# ML estimates for materials that may not exist (not first-principles results)

formula	symmetry	method	result
Ca4Zr2Sc4As2O17	No. 61	ML-r2SCAN	birefringence 0.036
PrHoAlGaB8	No. 55	ML-r2SCAN	elastic constant (C13) 41 GPa